# Surrogate-model predictions (not simulated directly)

Calculations on the (1 0 1) Cu1 O4 Pb1 Si1 Tl1 surface [P21] with ML-r2SCAN+rVV10 yield an ionisation energy of 4.7 eV. With ML-hybrid DFT (HSE06), we obtain for Sr at the N position in N1 O1 S2 Y3 [C2/m] (remark: further charges may be stable) a (0/−) charge transition level above the VBM of 3.0 eV.